## LaOs₂–c-BN (110) interface
ML-r²SCAN results
interfacial energy per unit area (γ_int): 2.96 J m-2

## Ba0.5Pb0.5Hf0.75Ti0.25O3/KNbO3 on SrTiO3(001)
an ML model of a dielectric-dependent hybrid with spin–orbit coupling results
remark: this method failed a lab check
conduction band offset (KNbO₃ relative to Ba₀.₅Pb₀.₅Hf₀.₇₅Ti₀.₂₅O₃): -1.38 eV

## C₁₁H₁₁BN₂O₃Se (#2)
ML-r²SCAN+rVV10 results
me*: 5.2 m_0

## glassy GeO₂-HfO₂-SiO₂ (40 mol% HfO₂ and 6 mol% SiO₂, balance GeO₂)
ML-r²SCAN results
remark: a learned potential made the glass
static dielectric constant: 10.4